Surrogate-model predictions

β-Ga2O3, Na interstitial next to the Lu-on-Ga substitution | ML-estimated HSE06 | binding energy (positive if they attract) (Lu_Ga(0) + Na_i(+1) → Lu_Ga–Na_i(+1)) 0.07 eV
HfZrO4 in Pc, nearest-neighbor pair of interstitial O and an extra, interstitial Mn atom, an ordered alloy | estimated HSE06 (remark: shallow levels aren't counted) | +4/+3 transition level relative to the CBM (downward) 4.34 eV
alpha-Al2O3 in R-3c, Cd replacing an Al atom paired with Cl replacing an O atom | ML-predicted HSE06 (remark: shallow levels aren't counted) | +2/+1 level, VBM-referenced 0.42 eV
ZrO2 in P21/c, N hopping via vacancies, monoclinic, on O's site, paired with a vacancy of O, charge +3 | ML-r2SCAN | migration barrier 1.82 eV